Surrogate-model predictions for materials that may not exist.

ML-r²SCAN+rVV10 run on Si25Te34Se41 glass (remark: a learned potential made the glass) finished: tensile modulus = 13.2 GPa
ML-r²SCAN, from the Fermi surface run on VRhGa2 (P4/mmm) finished: average plasma frequency = 3.46 eV
ML-r²SCAN+rVV10 run on Fm-3m ZrN(100) on Pm-3m SrHg(100) (remark: this method failed a lab check) finished: interface separation energy = 1.37 J m-2
ML-HSE06 run on AgCuS (Cmcm) finished: ε_inf = 7.84
ML-r²SCAN+U run on ZnRu(CO3)2 (R-3), at 300 K finished: κ_lat without phonon-isotope scattering = 7.6 W m⁻¹ K⁻¹
ML-RPBE run on Pd9Ag2Hg2InSb2 (001) surface (Amm2) finished: RPBE adsorption energy of OOH = 4.25 eV
ML-r2SCAN run on MnCuB (Cmcm), (191) surface finished: r2SCAN-calculated hydrogen adsorption energy ΔE_H = -0.50 eV
an ML model of a dielectric-dependent hybrid+SOC run on β-Al0.25In0.5Ga1.25O3/β-AlIn0.25Ga0.75O3 heterojunction on a (−201) β-Al1.25In0.25Ga0.5O3 substrate (remark: this method failed a lab check) finished: CBM of β-AlIn0.25Ga0.75O3 relative to β-Al0.25In0.5Ga1.25O3 = 0.70 eV